Task: estimate the ML-r²SCAN+rVV10 result for the interchange of one Mo atom and one W atom in W7MoS16 in P-6m2, hexagonal (charge: 0).
Answer: E_f (close antisite pair) -0.1 eV

Q: What does ML-DFT (r2SCAN) give for Te and I on each other's sites in C14H12INTe in P-1 (charge: 0)?
A: The E_f (close antisite pair) is 1.1 eV.

Task: estimate the ML-r²SCAN+rVV10 result for the interchange of one Pb atom and one Se atom in PbSe3 in Pnma, orthorhombic (charge: 0).
Answer: E_f (close antisite pair) 1.6 eV

Q: What does ML-DFT (r2SCAN) give for Ga and Mg on each other's sites in Mg6GaO8 in Fm-3m (charge: 0)?
A: The E_f (close antisite pair) is 1.0 eV.

Q: What does ML-DFT (r2SCAN) give for the interchange of one Ga atom and one Si atom in Sr3Ga3TaSi2O14 in P-42_1c, tetragonal (charge: 0)?
A: The E_f (close antisite pair) is 1.1 eV.

Q: What does ML-DFT (r2SCAN) give for the interchange of one Ni atom and one Ti atom in NiTi2 in Fm-3m, cubic (charge: 0)?
A: The E_f (close antisite pair) is 1.5 eV.

Q: What does ML-DFT (r2SCAN) give for the interchange of one In atom and one Zn atom in Zn5InSi in P4/mmm, tetragonal (charge: 0)?
A: The E_f (close antisite pair) is 0.1 eV.

Q: What does ML-DFT (r2SCAN) give for As and Ag on each other's sites in CaAgAs in I41md (charge: 0)?
A: The E_f (close antisite pair) is 1.5 eV.